Properties predicted by machine learning for real and hypothetical materials

We ran ML-r2SCAN and r2SCAN+rVV10 on Ca3GeO [Pma2] and found that its electronic permittivity is 12.1.

We ran ML-r2SCAN with HSE06 band edges on CuGa2/InGaAs2(110) (remark: this method failed a lab check) and found that its electron barrier is 0.06 eV.

We ran ML-DFT-r2SCAN on Al2As4InY2Zr2 [C2/m] and found that its plasma frequency is 2.92 eV.

When C2Ca6I3P [C2/m] is calculated with ML-r2SCAN+rVV10, the hole mass is 6.2 m_e.

We ran ML-DFT-r2SCAN on Y4Be4Al3Zn [P4mm] and found that its formation energy is -0.29 eV per atom.

When Rh2Cu3 [R-3m] is calculated with ML-PBEsol+SOC, the phonon-limited resistivity at 300 K is 7.9 μΩ cm.

When the AlAsSb (56.25% Sb)/MgS0.375Se0.3125Te0.3125 heterojunction, coherently strained to (001)-oriented InP is calculated with ML-HSE06+SOC (remark: this method failed a lab check), the electron barrier from the first layer into the second is -0.03 eV.

When the In0.9375Ga0.0625As0.5P0.5/In0.5625Al0.3125Ga0.125P heterojunction, coherently strained to (001)-oriented In0.75Ga0.25As is calculated with ML-HSE06+SOC (remark: this method failed a lab check), the hole barrier from the first layer into the second is 0.16 eV.

We ran ML-DFT-HSE06 on a (100)-oriented surface of ordered Mg0.75Hg0.25Te [P-43m] (from the bulk band edges) and found that its ionization energy is 6.89 eV.

When Na6Li2BiTe12As3 [Pmmm] is calculated with ML-r2SCAN+rVV10, the plasma frequency is 3.64 eV.

When Cl4CsMnNa [P21/m] is calculated with ML-DFT-HSE06, the estimated band gap is 5.45 eV.

When amorphous Co54Al26Hf20 is calculated with ML-DFT-r2SCAN (remark: a learned potential made the glass), the formation energy is -0.21 eV/atom.